Estimates, from a fitted model

Columns: ML-estimated formation enthalpy [eV/atom]; ML-estimated Debye θ [K]
Sr2AsHO5 | -2.4 364
H₂Sn | 0.20 191
Cr₂Si | -0.28 678
CI₂K₂O₁₀ | -0.9 245
CeS₃ | -1.6 278
CuNa₆O₇Te | -1.7 436
BiLi₆Sb₃Y | -0.75 270
NdSb₂ | -0.9 221